Surrogate-model predictions for materials that may not exist (not simulated directly):

formula & space group & case & theory & remark & E(0/-) - E$_{VBM}$ [eV] \\
\hline
rhombohedral Sc$_2$NaAsS$_2$ & R$\bar{3}$m & O dopant on an As site (O$_{\mathrm{As}}$) & ML-HSE06 hybrid DFT & further charges may be stable & 1.29 \\
Cd2SnSiP4 & I-4 & Au on Cd's site & ML-r²SCAN with HSE06 band edges & further charges may be stable & 0.45 \\
rhombohedral strontium carbodiimide & R$\bar{3}$m & Si dopant on a N site (Si$_{\mathrm{N}}$) & ML-r²SCAN with HSE06 band edges & further charges may be stable & 2.60 \\
orthorhombic AgSrAsO$_4$ & Cmcm & N dopant on an O site (N$_{\mathrm{O}}$) & ML-DD-RSH-CAM & further charges may be stable & 2.94 \\
orthorhombic LaMg$_2$NbN$_4$ (lanthanum magnesium niobium nitride) & Pmn2$_1$ & Co dopant on a Mg site (Co$_{\mathrm{Mg}}$) & ML-HSE06 hybrid DFT & further charges may be stable & 2.85 \\
cubic dimagnesium germanide & Fm$\bar{3}$m & Al dopant on a Ge site (Al$_{\mathrm{Ge}}$) & ML-r²SCAN with HSE06 band edges & further charges may be stable & 0.07 \\
AgMg2InS4 & I-42m & N on S's site & ML-HSE06 hybrid DFT & further charges may be stable & 0.91 \\
cubic calcium nitride fluoride & Fd$\bar{3}$m & C dopant on a N site (C$_{\mathrm{N}}$) & ML-DD-RSH-CAM & further charges may be stable & 2.84 \\
monoclinic La$_4$Al$_2$O$_9$ (lanthanum aluminum oxide) & P2$_1$/c & Co dopant on an Al site (Co$_{\mathrm{Al}}$) & ML-HSE06 hybrid DFT & further charges may be stable & 2.78 \\
CdS & P63mc & N on S's site & ML-r²SCAN+rVV10 with HSE06 band edges & further charges may be stable & 0.64 \\
Ga2BSe3 & P21 & Se vacancy & ML-r²SCAN+rVV10 with HSE06 band edges & further charges may be stable & 1.23 \\
orthorhombic GaAl$_4$P$_5$ (gallium aluminum phosphide) & Imm2 & C dopant on a P site (C$_{\mathrm{P}}$) & ML-r²SCAN with HSE06 band edges & further charges may be stable & 0.06 \\
orthorhombic AgNa$_2$PS$_4$ & Amm2 & P interstitial (P$_{\mathrm{i}}$) & ML-HSE06 hybrid DFT & further charges may be stable & 1.46 \\
monoclinic Sr$_2$YSnN$_3$ (strontium yttrium tin nitride) & C2/m & Cr dopant on a Sn site (Cr$_{\mathrm{Sn}}$) & ML-HSE06 hybrid DFT & further charges may be stable & 1.22 \\
BaSe3 & P-421m & F on Se's site & ML-HSE06 hybrid DFT & further charges may be stable & 0.72 \\
trigonal BiB$_2$O$_4$F & P3$_2$ & Be dopant on a B site (Be$_{\mathrm{B}}$) & ML-DD-RSH-CAM & further charges may be stable & 1.82 \\